# Approximate values from a learned model for materials that may not exist

[ML-r2SCAN] LaTiAl (space group C2/m): second-order elastic constant C13 = 35 GPa
[ML-r2SCAN] ZrCo2MoBi (space group I4mm): second-order elastic constant C13 = 72 GPa
[ML-r2SCAN] NiCuAl2 (space group Cmme): second-order elastic constant C13 = 110 GPa
[ML-r2SCAN] Th3Au3Ga8 (space group Immm): second-order elastic constant C13 = 75 GPa
[ML-r2SCAN] Zr2CoZn (space group Amm2): second-order elastic constant C13 = 85 GPa
[ML-r2SCAN] SiRh6Al (space group P4/mmm): second-order elastic constant C13 = 208 GPa
[ML-r2SCAN] FeAu3Li4 (space group Immm): second-order elastic constant C13 = 47 GPa
[ML-r2SCAN] SrMg4Si3 (space group P4/mmm): second-order elastic constant C13 = 27 GPa
[ML-r2SCAN] MgAgTeRu2Se6 (space group P2_1): second-order elastic constant C13 = 52 GPa
[ML-r2SCAN] La11Ga4Cu4 (space group R3m): second-order elastic constant C13 = 31 GPa
[ML-r2SCAN] LaRh2Cu2B (space group Cmm2): second-order elastic constant C13 = 105 GPa
[ML-r2SCAN] ScGeF7 (space group P2_1/c): second-order elastic constant C13 = 49 GPa
[ML-r2SCAN] BaY2Cu (space group P4/mmm): second-order elastic constant C13 = 19 GPa
[ML-r2SCAN] BaAu3Zn4 (space group Immm): second-order elastic constant C13 = 58 GPa
[ML-r2SCAN] VMn4Si (space group Fmm2): second-order elastic constant C13 = 46 GPa
[ML-r2SCAN] La4SrCa3 (space group Pmn2_1): second-order elastic constant C13 = 9 GPa